ML estimates (not first-principles results):

Within ML-r²SCAN, Gd2Ge3Nb3O21W2 (Pm) is found to have a high-frequency dielectric constant of 5.1.